Estimates, from a fitted model

For each compound: ML-estimated fundamental gap [eV]; ML-estimated bulk modulus [GPa]; ML-estimated thermal conductivity k [W/(m K)]
NaAlS2 is 4.3 34.1 3.18
Ni(HgH3)2Br2 is 3.3 19.2 0.93
ZnAg2GeSe4 is 1.6 51 0.59
CuGa0.99In0.01Se2 is 1.6 67 4.92
AgBi0.75In0.25P2Se6 (space group No. 148) is 1.5 31.4 1.06
TaYCa2O6 is 4.7 150 2.87
Rb2Li0.47Ag0.53VCl6 is 2.2 23.1 0.74
TaTbBa2O6 is 4.4 153 2.81